Rough figures, taken from calculations and perturbed at random.

Note that the approximate r2SCAN+rVV10 with HSE06 band edges CBO (top layer − the bottom layer) for a vertical PbFI/WS2 heterostructure of monolayers is about 0.16 eV.
Property: CBO (top layer − the bottom layer); system: a vertical HfS2/PbFI heterostructure of monolayers; approximate r2SCAN+rVV10 with HSE06 band edges value: -0.7 eV.
The approximate r2SCAN+rVV10 with HSE06 band edges number for the CBO (top layer − the bottom layer) of a vertical antimonene/SnS2 heterostructure of monolayers (remark: unreliable, as it has next to no gap) is 1.35 eV.
The predicted CBO (top layer − the bottom layer) for a vertical WSi2N4/BiI3 heterostructure of monolayers, using approximate r2SCAN+rVV10 with HSE06 band edges, is 2.0 eV.
Within approximate r2SCAN+rVV10 with HSE06 band edges, the CBO (top layer − the bottom layer) for AlOCl on SnS comes to 1.9 eV.
The short answer is that the approximate r2SCAN+rVV10 with HSE06 band edges CBO (top layer − the bottom layer) for a vertical PtSeS/PbFI heterostructure of monolayers is about -0.16 eV.
For a vertical MoSSe/PtSe2 heterostructure of monolayers, the CBO (top layer − the bottom layer) expected from approximate r2SCAN+rVV10 with HSE06 band edges is about 0.66 eV.
The approximate r2SCAN+rVV10 with HSE06 band edges CBO (top layer − the bottom layer) for MoSeS on HfSe2 is 0.44 eV.
Our approximate r2SCAN+rVV10 with HSE06 band edges estimate of the CBO (top layer − the bottom layer) for a vertical In2Se3-tet/PtS2 heterostructure of monolayers is 0.12 eV.
For the CBO (top layer − the bottom layer) for Ca(OH)2 on PtTeS (remark: unreliable, as it has next to no gap), the approximate r2SCAN+rVV10 with HSE06 band edges value is about 4.3 eV.
Going by approximate r2SCAN+rVV10 with HSE06 band edges, the CBO (top layer − the bottom layer) for HfSeS on HfSSe should be about 0.27 eV.
System: BiOCl on CdI2; functional: approximate r2SCAN+rVV10 with HSE06 band edges; CBO (top layer − the bottom layer): about -1.12 eV.
According to approximate r2SCAN+rVV10 with HSE06 band edges, the CBO (top layer − the bottom layer) for BiBrTe on MoS2 equals about -0.3 eV.
